ML-r2SCAN gives monoclinic La3Ti4Zn27Rh2 (Cm, #8) a predicted band-gap energy of 0.0 eV.

ML-r2SCAN+U gives rhombohedral Fe3CoBi2RhO10 (R3m, #160) a predicted band-gap energy of 1.2 eV.

ML-r2SCAN predicts that tetragonal HfZnGa2 (P4/mmm, #123) has a predicted band-gap energy of 0.0 eV.

ML-r2SCAN+rVV10 gives orthorhombic Sr2La2O5 (Cmce, #64) a predicted band-gap energy of 3.9 eV.